Predictions of a model fitted to DFT for possibly hypothetical materials.

ML-r²SCAN run on Sc6Re4MoIrC4 in Amm2 finished: heat of formation = -0.53 eV/atom